ML estimates for materials that may not exist:

ML-r2SCAN shifted to the HSE06 gap predicts that Ra3YRu2O9 (space group P63/mmc) has a refractive index at 589 nm of 2.4.

ML-r2SCAN+rVV10 gives (BrO2)BF4 (space group Cc) an average phonon frequency of 424 1/cm.